These calculated values have been blurred a little, so none is exact.

Note that the approximate DFT (r2SCAN) monovacancy formation energy for Cu-vacancy-assisted migration of Cu-site Re in copper (remark: The lowest form has the vacancy as far from the guest as the definition allows, so they may repel, and be kept together only by the definition) is 1.30 eV.
The approximate hybrid DFT (HSE06) result for the migration energy (Em) for three-dimensional transport of interstitial Cl diffusion in magnesium oxide (singly negative) is about 0.6 eV.
The predicted valence band offset (In0.375Al0.625As0.3125Sb0.6875 relative to Al0.8125Ga0.1875Sb) for In0.375Al0.625As0.3125Sb0.6875/Al0.8125Ga0.1875Sb on GaSb(001), using approximate HSE06 + SOC, is -0.02 eV.
Approximate PBE0 predicts the pair binding energy for Al_Zn^• + V_Zn^× -> (Al_Zn-V_Zn)^• (positive means attraction) for a defect pair of a Zn-site vacancy and Al on the Zn site in zinc oxide to be 0.59 eV.
Estimated work of separation for the Ta-terminated Ta2B(001)/Cd(0001) interface (approximate r2SCAN+rVV10): 2.68 J/m².
What does approximate hybrid DFT (HSE06) give for the (0/1+) level relative to the valence band maximum of a defect pair of Mg on the In site and Mg on the In site in bixbyite indium oxide (remark: the host may rearrange around Mg_In–Mg_In(+1))? about 0.86 eV.
If approximate r2SCAN+rVV10 is used for a cubic RbAu(110)/orthorhombic ZnGeN2(010) junction, the resulting work of separation is 0.6 J/m².
